# Machine-learning estimates for known or invented materials

Li2CeCoO4 (I-42m) by ML-r2SCAN+U → log moment slope with log volume 0.1
Li3GaCu2As3O18 (P-6m2) by ML-r2SCAN → log moment slope with log volume 0.2
Fe9AlCa2O19 (#2) by ML-r2SCAN+U → log moment slope with log volume 0.2
Y2AgIrGa (Imm2) by ML-r2SCAN → log moment slope with log volume 0.9
CuZr4Hf (#123) by ML-r2SCAN → log moment slope with log volume 4.1
CoBaGe2 (#12) by ML-r2SCAN → log moment slope with log volume 1.9
NbCu3BaO5 (#1) by ML-r2SCAN → log moment slope with log volume 0.1
MgV4Rh5 (P4/mmm) by ML-r2SCAN → log moment slope with log volume 3.4
Sc10Si6Ni9Au5 (#35) by ML-r2SCAN → log moment slope with log volume 1.6
RuNb3 (#123) by ML-r2SCAN → log moment slope with log volume 6.8
Mn6HfSi6 (#164) by ML-r2SCAN → log moment slope with log volume 1.4
Ti4MgIr (F-43m) by ML-r2SCAN → log moment slope with log volume 3.5
Fe2ZnSiC (#63) by ML-r2SCAN → log moment slope with log volume 2.1
NiFe3NbSc (#160) by ML-r2SCAN → log moment slope with log volume 1.4
Fe2CoSi2 (#57) by ML-r2SCAN → log moment slope with log volume 1.9
Ca7Cu2As3W3O20 (#8) by ML-r2SCAN+U → log moment slope with log volume 0.1
AlNi6Cr (#123) by ML-r2SCAN → log moment slope with log volume 2.0
ZrIr5P (P4/mmm) by ML-r2SCAN → log moment slope with log volume 5.3
Sn3Ni18In3Ca2 (#74) by ML-r2SCAN → log moment slope with log volume 3.9
Cr8FeCd3S16 (#160) by ML-r2SCAN → log moment slope with log volume 0.4
Ga3MnTi4 (#25) by ML-r2SCAN → log moment slope with log volume 2.2
IrMgCd3O6 (#4) by ML-r2SCAN → log moment slope with log volume 0.2
Ta2Co2O7 (#12) by ML-r2SCAN+U → log moment slope with log volume 0.0
Mg2Ga4Si2Tc3Ni (#8) by ML-r2SCAN → log moment slope with log volume 3.7
Ni2ZrSi3 (#139) by ML-r2SCAN → log moment slope with log volume 1.9
Pt6Cu6TaY4C5 (#123) by ML-r2SCAN → log moment slope with log volume 1.9
Nb2GaCo11Sb2Mo2 (#99) by ML-r2SCAN → log moment slope with log volume 1.4
GeCo5 (#166) by ML-r2SCAN → log moment slope with log volume 0.7
Cu2Ni3Ga (P63/mmc) by ML-r2SCAN → log moment slope with log volume 4.7
NbMnCaSrO6 (#119) by ML-r2SCAN+U → log moment slope with log volume 0.2
MoInSr2O6 (#14) by ML-r2SCAN+U → log moment slope with log volume 0.3